# Predictions of a model fitted to DFT for possibly hypothetical materials (not first-principles results)

[ML-r²SCAN+rVV10] NiAl(110) on Ta2C(01−11) (anti-CdI2 structure) (remark: this method failed a lab check): work of separation = 3.32 J/m²
[ML-r²SCAN+rVV10] TiN(001) on NaCl(001) (rock salt structure) (remark: this method failed a lab check): work of separation = 0.30 J/m²
[ML-r²SCAN+rVV10] TaN-ended Ta₂N(−12−11)–Sn(100) interface (remark: this method failed a lab check): work of separation = 2.40 J/m²
[ML-r²SCAN+rVV10] Ti-ended TiB₂(0001)–Pt₃Sn(111) interface (remark: this method failed a lab check): work of separation = 5.15 J/m²